monoclinic Ce₂(C₂O₄)F₆·2H₂O in C2/c, No. 15; ML-r2SCAN+U; bulk modulus B0 61 GPa